Machine-learning estimates, not calculations

| Crystal | Functional | Remark | Result |
|---|---|---|---|
| ZnSiN₂ (010) (Pna2₁) with a Cu₂ZnGeS₄ (001) (I4̄2m) overlayer | ML-r2SCAN+rVV10 | - | work of interfacial separation 1.4 J/m^2 |
| La (0001) [P6$_3$/mmc]/ScPt (110) [Pm$\bar{3}$m] stack | ML-r2SCAN+rVV10 | - | work of interfacial separation 2.1 J/m^2 |
| YIr$_2$ (100) [Fd$\bar{3}$m]/CaI$_2$ (0001) [P$\bar{3}$m1] stack | ML-r2SCAN+rVV10 | this method failed a lab check: work of separation | work of interfacial separation 0.5 J/m^2 |
| GaAsO$_4$ (01$\bar{1}$2) [P3$_1$21]/SiO$_2$ (100) [P4$_1$2$_1$2] stack | ML-r2SCAN+rVV10 | - | work of interfacial separation 2.6 J/m^2 |
| Ni$_3$P (110) [I$\bar{4}$]/Al (111) [Fm$\bar{3}$m] stack | ML-r2SCAN+rVV10 | - | work of interfacial separation 2.8 J/m^2 |
| Pd (111) on β-gallia-type Ga$_2$O$_3$ (010) | ML-r2SCAN+rVV10 | this method failed a lab check: a work of adhesion's change between two substrates | work of separation (WoS) 1.8 J/m^2 |
| TaRu (101) [P4/mmm]/Hf$_3$Ge$_2$ (100) [P4/mbm] stack | ML-r2SCAN+rVV10 | - | work of interfacial separation 3.7 J/m^2 |
| CaCd$_2$As$_2$ (0001) [P$\bar{3}$m1]/NiTiO$_3$ (0001) [R$\bar{3}$] stack | ML-r2SCAN+rVV10 | - | work of interfacial separation 1.2 J/m^2 |
| R-3m RbTmO2(0001) on C2/m MgV2O6(001) | ML-r2SCAN+rVV10 | - | work of interfacial separation 0.3 J/m^2 |
| Pm-3m HfIr3(100) on Fm-3m Ni(111) | ML-r2SCAN+rVV10 | - | work of interfacial separation 5.1 J/m^2 |
| BaNbO$_3$ (100) [Pm$\bar{3}$m]/CoGa$_3$ (100) [P4$_2$/mnm] stack | ML-r2SCAN+rVV10 | - | work of interfacial separation 1.8 J/m^2 |
| P63/mmc Cd(10-10) on Pnma NiSi(011) | ML-r2SCAN+rVV10 | - | work of interfacial separation 1.9 J/m^2 |
| Ta$_2$B (101) [I4/mcm]/LiZn (111) [Fd$\bar{3}$m] stack | ML-r2SCAN+rVV10 | - | work of interfacial separation 2.9 J/m^2 |
| PtSi (011) [Pnma]/HfO$_2$ (001) [P4$_2$/nmc] stack | ML-r2SCAN+rVV10 | this method failed a lab check: work of separation | work of interfacial separation 1.4 J/m^2 |
| Ag (111) [Fm$\bar{3}$m]/Ba$_5$Ta$_4$O$_{15}$ (0001) [P$\bar{3}$m1] stack | ML-r2SCAN+rVV10 | this method failed a lab check: work of separation | work of interfacial separation 0.5 J/m^2 |
| Mg$_4$Nb$_2$O$_9$ (0001) [P$\bar{3}$c1]/CsO (010) [Immm] stack | ML-r2SCAN+rVV10 | - | work of interfacial separation 1.2 J/m^2 |
| CaWO$_4$ (001) [I4$_1$/a]/LuN (100) [Fm$\bar{3}$m] stack | ML-r2SCAN+rVV10 | - | work of interfacial separation 0.8 J/m^2 |
| Nb$_5$Se$_4$ (110) [I4/m]/Be (10$\bar{1}$1) [P6$_3$/mmc] stack | ML-r2SCAN+rVV10 | - | work of interfacial separation 1.4 J/m^2 |
| NaCl (100) [Fm$\bar{3}$m]/GeO$_2$ (100) [P4$_2$/mnm] stack | ML-r2SCAN+rVV10 | - | work of interfacial separation 0.2 J/m^2 |
| Nb(110) on PtCoO2(11−20) (delafossite structure) | ML-r2SCAN+rVV10 | this method has passed no lab check, and failed one on pairs that react | work of separation (WoS) 4.1 J/m^2 |
| Au(001) on TaB(111) (CrB structure) | ML-r2SCAN+rVV10 | this method has passed no lab check, and failed one on pairs that react | work of separation (WoS) 3.3 J/m^2 |
| Pna21 MgSiN2(010) on Pnnm InS(010) | ML-r2SCAN+rVV10 | - | work of interfacial separation 1.1 J/m^2 |
| CaZrO$_3$ (100) [Pnma]/La$_2$TiO$_5$ (001) [Pnma] stack | ML-r2SCAN+rVV10 | - | work of interfacial separation 1.7 J/m^2 |
| C2/m Al2O3(100) on Fddd RuGa2(111) | ML-r2SCAN+rVV10 | - | work of interfacial separation 0.5 J/m^2 |